Output of a DFT surrogate for real and hypothetical materials (not simulated directly)

1. Lu2S3 in Pbcn: ML-r2SCAN+rVV10 (remark: without LO-TO splitting) highest zone-center phonon frequency 354 cm-1
2. RbAgUSe3 in Cmcm: ML-r2SCAN+rVV10 (remark: without LO-TO splitting) highest zone-center phonon frequency 196 cm-1
3. GdHfAgTe2AuSe2 in P-1: ML-r2SCAN (remark: without LO-TO splitting) highest zone-center phonon frequency 190 cm-1
4. Na2Mg4In6Cu6S17 in Cm: ML-r2SCAN (remark: without LO-TO splitting) highest zone-center phonon frequency 381 cm-1